Predictions of a model fitted to DFT for known or invented materials (not first-principles results):

Crystal & Symmetry & Functional & Enthalpy of formation [eV per atom] \\
\hline
SrMgH$_4$ & Cmc2$_1$ & ML-DFT-r2SCAN & -0.5 \\
Sc$_{12}$NbGe$_3$Te$_{14}$ & C2/m & ML-optB86b-vdW & -1.1 \\
Ca5AuSi2 & I4/mcm & ML-DFT-r2SCAN & -0.6 \\
Ca$_2$Mg$_5$Ga$_6$PdAu$_2$ & C2/m & ML-DFT-r2SCAN & -0.5 \\